Values estimated by a neural network for known or invented materials

formula & symmetry & system & theory & result \\
\hline
SrAs$_4$O$_7$ & Cmcm, no. 63 & (100)-oriented surface & ML-r2SCAN+U & occupied surface-state level above the bulk VBM 0.20 eV \\
Yb3ScSeS7 & R3m & - & ML-DFT (r2SCAN) & hydrostatic bulk modulus 57 GPa \\